Properties predicted by machine learning for real and hypothetical materials (not simulated directly):

At the ML model of a learned potential level, glassy Te0.56S0.19Ga0.14Si0.11 shows a specific mass of 4.54 g/cc. At the ML model of a learned potential level, glassy Te0.47S0.2Si0.13As0.1Se0.1 shows a specific mass of 4.26 g/cc. At the ML model of a learned potential level, glassy Si0.52Ba0.31Ta0.17O1.78 shows a specific mass of 4.27 g/cc. At the ML model of a learned potential level, glassy Al0.58Ta0.23Ga0.19O1.73 shows a specific mass of 4.62 g/cc. According to an ML model of a learned potential, glassy Ga0.48Sb0.3As0.22 has a specific mass of 5.20 g/cc. According to an ML model of a learned potential, glassy Te0.43Sb0.32S0.13Si0.12 has a specific mass of 4.94 g/cc. At the ML model of a learned potential level, amorphous Al54As30Sc16 oxide shows a specific mass of 3.39 g/cc. According to an ML model of a learned potential, glassy Si0.74Al0.13Y0.13O1.87 has a specific mass of 2.60 g/cc. At the ML model of a learned potential level, glassy Ge0.41Se0.24S0.2Sb0.08Si0.07 shows a specific mass of 4.11 g/cc. At the ML model of a learned potential level, glassy Si0.45Y0.3Al0.25O1.72 shows a specific mass of 3.33 g/cc. At the ML model of a learned potential level, amorphous Ta40Si30Mg21Al9 oxide shows a specific mass of 4.81 g/cc. According to an ML model of a learned potential, amorphous Si73La20Al7 oxynitride with 10% N has a specific mass of 3.26 g/cc. At the ML model of a learned potential level, glassy Mg0.4Si0.35Al0.25O1.48 shows a specific mass of 2.67 g/cc. According to an ML model of a learned potential, glassy Si0.54La0.26Al0.15Sr0.05O1.75 has a specific mass of 3.61 g/cc. At the ML model of a learned potential level, amorphous Sb33Si6Se37Te24 shows a specific mass of 5.11 g/cc. At the ML model of a learned potential level, amorphous Si71Al18Ta11 oxynitride with 33% N shows a specific mass of 3.34 g/cc.